{"compound": "β-AlInₓGa₁₋ₓO₃ (x = 0.5)/β-(InₓGa₁₋ₓ)₂O₃ (x = 0.25) interface, coherently strained to (010)-oriented β-AlGaO₃", "method": "an ML model of a dielectric-dependent hybrid with spin–orbit coupling", "remark": "this method failed a lab check", "ΔEv (β-AlIn₀.₅Ga₀.₅O₃ relative to β-In₀.₅Ga₁.₅O₃) [eV]": -0.1}
{"compound": "β-(AlₓGa₁₋ₓ)₂O₃ (x = 0.375)/β-(AlₓGa₁₋ₓ)₂O₃ (x = 0.75) interface, coherently strained to (001)-oriented β-Al₁.₂₅In₀.₂₅Ga₀.₅O₃", "method": "an ML model of a dielectric-dependent hybrid with spin–orbit coupling", "remark": "this method failed a lab check", "ΔEv (β-Al₀.₇₅Ga₁.₂₅O₃ relative to β-Al₁.₅Ga₀.₅O₃) [eV]": 0.2}
{"compound": "BaHf0.75Ti0.25O3/LaLu0.75Y0.25O3 on Ca0.5Pb0.5HfO3(001)", "method": "an ML model of a dielectric-dependent hybrid with spin–orbit coupling", "remark": "this method failed a lab check", "ΔEv (BaHf₀.₇₅Ti₀.₂₅O₃ relative to LaLu₀.₇₅Y₀.₂₅O₃) [eV]": -0.6}
{"compound": "β-(AlₓGa₁₋ₓ)₂O₃ (x = 0.125)/β-Gd₀.₅Lu₀.₂₅Ga₁.₂₅O₃ interface, coherently strained to (−201)-oriented β-AlGaO₃", "method": "an ML model of a dielectric-dependent hybrid with spin–orbit coupling", "remark": "this method failed a lab check", "ΔEv (β-Al₀.₂₅Ga₁.₇₅O₃ relative to β-Gd₀.₅Lu₀.₂₅Ga₁.₂₅O₃) [eV]": -0.2}
{"compound": "PbTiO3/PbHfO3 on LaInO3(001)", "method": "an ML model of a dielectric-dependent hybrid with spin–orbit coupling", "remark": "this method failed a lab check", "ΔEv (PbTiO₃ relative to PbHfO₃) [eV]": 0.2}
{"compound": "β-Al₀.₂₅In₀.₅Ga₁.₂₅O₃/β-Al₀.₇₅In₀.₅Ga₀.₇₅O₃ interface, coherently strained to (010)-oriented β-In₀.₂₅Ga₁.₇₅O₃", "method": "an ML model of a dielectric-dependent hybrid with spin–orbit coupling", "remark": "this method failed a lab check", "ΔEv (β-Al₀.₂₅In₀.₅Ga₁.₂₅O₃ relative to β-Al₀.₇₅In₀.₅Ga₀.₇₅O₃) [eV]": 0.1}
{"compound": "KₓAg₁₋ₓTaO₃ (x = 0.5)/YScO₃ interface, coherently strained to (001)-oriented LaScO₃", "method": "an ML model of a dielectric-dependent hybrid with spin–orbit coupling", "remark": "this method failed a lab check", "ΔEv (K₀.₅Ag₀.₅TaO₃ relative to YScO₃) [eV]": 0.2}
{"compound": "Sr₀.₅Pb₀.₅Hf₀.₅Ge₀.₅O₃/BaTiO₃ interface, coherently strained to (001)-oriented SrTiO₃", "method": "an ML model of a dielectric-dependent hybrid with spin–orbit coupling", "remark": "this method failed a lab check", "ΔEv (Sr₀.₅Pb₀.₅Hf₀.₅Ge₀.₅O₃ relative to BaTiO₃) [eV]": 0.5}
{"compound": "AgTaO₃/LaₓY₁₋ₓScO₃ (x = 0.5) interface, coherently strained to (001)-oriented LaScO₃", "method": "an ML model of a dielectric-dependent hybrid with spin–orbit coupling", "remark": "this method failed a lab check", "ΔEv (AgTaO₃ relative to La₀.₅Y₀.₅ScO₃) [eV]": 0.7}
{"compound": "β-(AlₓGa₁₋ₓ)₂O₃ (x = 0.375)/β-Al₀.₅In₀.₂₅Ga₁.₂₅O₃ interface, coherently strained to (−201)-oriented β-Al₁.₂₅In₀.₅Ga₀.₂₅O₃", "method": "an ML model of a dielectric-dependent hybrid with spin–orbit coupling", "remark": "this method failed a lab check", "ΔEv (β-Al₀.₇₅Ga₁.₂₅O₃ relative to β-Al₀.₅In₀.₂₅Ga₁.₂₅O₃) [eV]": -0.2}
{"compound": "KNbO3/KTa0.5Sb0.5O3 on La0.5Bi0.5Al0.5Sc0.5O3(001)", "method": "an ML model of a dielectric-dependent hybrid with spin–orbit coupling", "remark": "this method failed a lab check", "ΔEv (KNbO₃ relative to KTa₀.₅Sb₀.₅O₃) [eV]": 0.6}
{"compound": "β-(AlₓGa₁₋ₓ)₂O₃ (x = 0.375)/β-Al₁.₂₅In₀.₂₅Ga₀.₅O₃ interface, coherently strained to (010)-oriented β-In₂O₃", "method": "an ML model of a dielectric-dependent hybrid with spin–orbit coupling", "remark": "this method failed a lab check", "ΔEv (β-Al₀.₇₅Ga₁.₂₅O₃ relative to β-Al₁.₂₅In₀.₂₅Ga₀.₅O₃) [eV]": 0.2}
{"compound": "KₓNa₁₋ₓTaO₃ (x = 0.5)/PbTiO₃ interface, coherently strained to (001)-oriented SrZr₀.₅Hf₀.₅O₃", "method": "an ML model of a dielectric-dependent hybrid with spin–orbit coupling", "remark": "this method failed a lab check", "ΔEv (K₀.₅Na₀.₅TaO₃ relative to PbTiO₃) [eV]": -0.9}
{"compound": "SrSnO₃/SrZrₓHf₁₋ₓO₃ (x = 0.25) interface, coherently strained to (001)-oriented BaSn₀.₅Ti₀.₅O₃", "method": "an ML model of a dielectric-dependent hybrid with spin–orbit coupling", "remark": "this method failed a lab check", "ΔEv (SrSnO₃ relative to SrZr₀.₂₅Hf₀.₇₅O₃) [eV]": -0.2}
{"compound": "β-(AlₓGa₁₋ₓ)₂O₃ (x = 0.375)/β-Al₁.₅In₀.₂₅Ga₀.₂₅O₃ interface, coherently strained to (010)-oriented β-Al₁.₂₅In₀.₂₅Ga₀.₅O₃", "method": "an ML model of a dielectric-dependent hybrid with spin–orbit coupling", "remark": "this method failed a lab check", "ΔEv (β-Al₀.₇₅Ga₁.₂₅O₃ relative to β-Al₁.₅In₀.₂₅Ga₀.₂₅O₃) [eV]": 0.2}
{"compound": "β-Al₀.₅In₀.₂₅Ga₁.₂₅O₃/β-(AlₓGa₁₋ₓ)₂O₃ (x = 0.25) interface, coherently strained to (−201)-oriented β-Al₁.₂₅Ga₀.₇₅O₃", "method": "an ML model of a dielectric-dependent hybrid with spin–orbit coupling", "remark": "this method failed a lab check", "ΔEv (β-Al₀.₅In₀.₂₅Ga₁.₂₅O₃ relative to β-Al₀.₅Ga₁.₅O₃) [eV]": 0.3}
{"compound": "BiInO3/LaScO3 on Ba0.5Ca0.5HfO3(001)", "method": "an ML model of a dielectric-dependent hybrid with spin–orbit coupling", "remark": "this method failed a lab check", "ΔEv (BiInO₃ relative to LaScO₃) [eV]": 0.8}
{"compound": "β-Al0.25In0.25Ga1.5O3/β-Al0.5In0.5GaO3 on β-Sc2O3(−201)", "method": "an ML model of a dielectric-dependent hybrid with spin–orbit coupling", "remark": "this method failed a lab check", "ΔEv (β-Al₀.₂₅In₀.₂₅Ga₁.₅O₃ relative to β-Al₀.₅In₀.₅GaO₃) [eV]": -0.3}
{"compound": "β-(InₓGa₁₋ₓ)₂O₃ (x = 0.25)/β-AlₓIn₁₋ₓGaO₃ (x = 0.5) interface, coherently strained to (001)-oriented β-Al₀.₅Ga₁.₅O₃", "method": "an ML model of a dielectric-dependent hybrid with spin–orbit coupling", "remark": "this method failed a lab check", "ΔEv (β-In₀.₅Ga₁.₅O₃ relative to β-Al₀.₅In₀.₅GaO₃) [eV]": -0.1}
{"compound": "NaTaO3/Ba0.5Pb0.5Sn0.25Ti0.75O3 on BaTiO3(001)", "method": "an ML model of a dielectric-dependent hybrid with spin–orbit coupling", "remark": "this method failed a lab check", "ΔEv (NaTaO₃ relative to Ba₀.₅Pb₀.₅Sn₀.₂₅Ti₀.₇₅O₃) [eV]": -0.7}
{"compound": "SrZrO₃/AgTaO₃ interface, coherently strained to (001)-oriented YAlO₃", "method": "an ML model of a dielectric-dependent hybrid with spin–orbit coupling", "remark": "this method failed a lab check", "ΔEv (SrZrO₃ relative to AgTaO₃) [eV]": -1.1}
{"compound": "AgNbO₃/KNbₓSb₁₋ₓO₃ (x = 0.75) interface, coherently strained to (001)-oriented SrTiO₃", "method": "an ML model of a dielectric-dependent hybrid with spin–orbit coupling", "remark": "this method failed a lab check", "ΔEv (AgNbO₃ relative to KNb₀.₇₅Sb₀.₂₅O₃) [eV]": 1.1}
{"compound": "La0.5Bi0.5AlO3/KNbO3 on PbTiO3(001)", "method": "an ML model of a dielectric-dependent hybrid with spin–orbit coupling", "remark": "this method failed a lab check", "ΔEv (La₀.₅Bi₀.₅AlO₃ relative to KNbO₃) [eV]": 0.2}
{"compound": "BaSnₓTi₁₋ₓO₃ (x = 0.5)/SrHfₓTi₁₋ₓO₃ (x = 0.25) interface, coherently strained to (001)-oriented BaSn₀.₅Ti₀.₅O₃", "method": "an ML model of a dielectric-dependent hybrid with spin–orbit coupling", "remark": "this method failed a lab check", "ΔEv (BaSn₀.₅Ti₀.₅O₃ relative to SrHf₀.₂₅Ti₀.₇₅O₃) [eV]": -0.3}
{"compound": "AgNb0.5Sb0.5O3/BaSnO3 on KTaO3(001)", "method": "an ML model of a dielectric-dependent hybrid with spin–orbit coupling", "remark": "this method failed a lab check", "ΔEv (AgNb₀.₅Sb₀.₅O₃ relative to BaSnO₃) [eV]": 1.0}
{"compound": "LaLuO3/KTaO3 on Y0.5Bi0.5ScO3(001)", "method": "an ML model of a dielectric-dependent hybrid with spin–orbit coupling", "remark": "this method failed a lab check", "ΔEv (LaLuO₃ relative to KTaO₃) [eV]": 0.4}
{"compound": "β-Al₀.₇₅In₀.₅Ga₀.₇₅O₃/β-AlInₓGa₁₋ₓO₃ (x = 0.25) interface, coherently strained to (010)-oriented β-Ga₂O₃", "method": "an ML model of a dielectric-dependent hybrid with spin–orbit coupling", "remark": "this method failed a lab check", "ΔEv (β-Al₀.₇₅In₀.₅Ga₀.₇₅O₃ relative to β-AlIn₀.₂₅Ga₀.₇₅O₃) [eV]": 0.1}
{"compound": "β-Al₁.₂₅In₀.₂₅Ga₀.₅O₃/β-Al₀.₅In₀.₂₅Ga₁.₂₅O₃ interface, coherently strained to (001)-oriented β-Al₀.₂₅Ga₁.₇₅O₃", "method": "an ML model of a dielectric-dependent hybrid with spin–orbit coupling", "remark": "this method failed a lab check", "ΔEv (β-Al₁.₂₅In₀.₂₅Ga₀.₅O₃ relative to β-Al₀.₅In₀.₂₅Ga₁.₂₅O₃) [eV]": -0.3}
{"compound": "SrHfₓGe₁₋ₓO₃ (x = 0.5)/SrSnO₃ interface, coherently strained to (001)-oriented SrGeO₃", "method": "an ML model of a dielectric-dependent hybrid with spin–orbit coupling", "remark": "this method failed a lab check", "ΔEv (SrHf₀.₅Ge₀.₅O₃ relative to SrSnO₃) [eV]": 0.3}
{"compound": "AgTaO₃/KNbO₃ interface, coherently strained to (001)-oriented KTa₀.₇₅Nb₀.₂₅O₃", "method": "an ML model of a dielectric-dependent hybrid with spin–orbit coupling", "remark": "this method failed a lab check", "ΔEv (AgTaO₃ relative to KNbO₃) [eV]": 0.4}
{"compound": "SrZrₓGe₁₋ₓO₃ (x = 0.25)/CaGeO₃ interface, coherently strained to (001)-oriented NaTaO₃", "method": "an ML model of a dielectric-dependent hybrid with spin–orbit coupling", "remark": "this method failed a lab check", "ΔEv (SrZr₀.₂₅Ge₀.₇₅O₃ relative to CaGeO₃) [eV]": 0.1}
{"compound": "SrZrO₃/AgTaO₃ interface, coherently strained to (001)-oriented Ba₀.₅Sr₀.₅Hf₀.₅Sn₀.₅O₃", "method": "an ML model of a dielectric-dependent hybrid with spin–orbit coupling", "remark": "this method failed a lab check", "ΔEv (SrZrO₃ relative to AgTaO₃) [eV]": -1.0}